Approximate values: calculated results with some random noise added.

The approximate r²SCAN+rVV10 with HSE06 band edges number for the conduction-band offset (As2Te3 minus WS2) of the C2/m As2Te3(201)/P6_3/mmc WS2(0001) interface is -0.68 eV.
We consider R-3m BaTiF6(11-20) on P-3m1 BaMg2Sb2(0001), for which the approximate r²SCAN+rVV10 with HSE06 band edges conduction-band offset (BaTiF6 minus BaMg2Sb2) is about -1.1 eV.
The approximate r²SCAN+rVV10 with HSE06 band edges prediction for the conduction-band offset (TeO2 minus SrMg2As2) of the P4_12_12 TeO2(110)/P-3m1 SrMg2As2(0001) interface is about 0.2 eV.
Result for Imma Zn2SnO4(001) [spinel (100)] on Pnma MoO3(100), approximate r²SCAN+rVV10 with HSE06 band edges level, conduction-band offset (Zn2SnO4 minus MoO3): about 1.5 eV.
At the approximate r²SCAN+rVV10 with HSE06 band edges level, the conduction-band offset (ZnS minus CaF2) for the P6_3mc ZnS(0001)A [4H polytype]/Fm-3m CaF2(111) interface is about -2.21 eV.
For a system consisting of Cmc21 SrBi2Ta2O9(100) on I-4 ZnAl2Se4(100), the approximate r²SCAN+rVV10 with HSE06 band edges conduction-band offset (SrBi2Ta2O9 minus ZnAl2Se4) is -1.58 eV.
We consider the Imm2 SrSi6N8(010)/Pbca HfO2(010) interface, for which the approximate r²SCAN+rVV10 with HSE06 band edges conduction-band offset (SrSi6N8 minus HfO2) is 0.47 eV.
Next is the Pnma SrV2O6(001)/I4/mmm Li2CN2(101) interface, where approximate r²SCAN+rVV10 with HSE06 band edges puts the conduction-band offset (SrV2O6 minus Li2CN2) at about -3.5 eV.
The approximate r²SCAN+rVV10 with HSE06 band edges conduction-band offset (WS2 minus AlGaAs2) for the P6_3/mmc WS2(0001)/P-4m2 AlGaAs2(112) [zincblende (110)] interface is about -0.21 eV.
According to approximate r²SCAN+rVV10 with HSE06 band edges, the conduction-band offset (GeSe minus LaAlO3) for the Pnma GeSe(001)/Pm-3m LaAlO3(110) interface equals about -0.67 eV.
What does approximate r²SCAN+rVV10 with HSE06 band edges give for the conduction-band offset (CdSe minus MgV2O6) of the P6_3mc CdSe(10-10)/C2/m MgV2O6(10-1) interface? about 0.28 eV.
Checked the approximate r²SCAN+rVV10 with HSE06 band edges conduction-band offset (MoSe2 minus AlInN2) for the P6_3/mmc MoSe2(0001)/Pmc2_1 AlInN2(100) [wurtzite (11-20)] interface and got -0.4 eV.
Property: conduction-band offset (CdSe minus Ca2ZnN2); system: the P6_3mc CdSe(11-20)/I4/mmm Ca2ZnN2(001) interface; approximate r²SCAN+rVV10 with HSE06 band edges value: about -0.9 eV.
The approximate r²SCAN+rVV10 with HSE06 band edges value of the conduction-band offset (Ge2Sb2Te5 minus MgAl2C2) for the P-3m1 Ge2Sb2Te5(0001)/P-3m1 MgAl2C2(0001) interface is about -2.26 eV.
This section concerns P63mc ZnS(0001)A [4H polytype] on Fm-3m CaF2(111), whose conduction-band offset (ZnS minus CaF2) in approximate r²SCAN+rVV10 with HSE06 band edges is -2.5 eV.
We report the approximate r²SCAN+rVV10 with HSE06 band edges conduction-band offset (Ca2Ge minus Na2PtO2) for Pnma Ca2Ge(100) on Immm Na2PtO2(001) as 0.0 eV.
